Compound; Space group; Theory; Reflectance below the gap
Li16Tl3B2SbO18; #5; ML-HSE; 0.085
CsNi2CoO6; P-31m; ML-HSE; 0.155
H8C8BrClO; #5; ML-r²SCAN; 0.0670
Hg3TaAs3O; #62; ML-r2SCAN and r2SCAN+rVV10; 0.297
InTiO4; #14; ML-r2SCAN+U and HSE06; 0.141
BaMnPtO6; #149; ML-HSE; 0.218
BiYF6; #6; ML-r²SCAN; 0.0629
K3YSe3; #12; ML-HSE; 0.093
Ta2AlGaO8; #53; ML-HSE; 0.121
Y2Co(SeO4)2(TeO3)2; #2; ML-HSE; 0.085
lanthanum fluoride selenide; #129; ML-HSE; 0.165
Ba2HfSnO6; P4/mmm; ML-HSE; 0.113
ZnGe2P2; P-4; ML-r2SCAN and r2SCAN+rVV10; 0.320
Ho3InS6; #58; ML-HSE; 0.202
Ba2ZnP2; #36; ML-r2SCAN and r2SCAN+rVV10; 0.245
K3Li3Te3Se8O4; #15; ML-HSE; 0.170